Recall: the ML-estimated transverse sound velocity of Ba0.4In0.6 is 1.84 km/sec.